Surrogate-model predictions

When Fm-3m ScSb(100) on Cmcm TiSi2(010) is calculated with ML-r2SCAN+rVV10, the work of separation (WoS) is 1.88 J/m².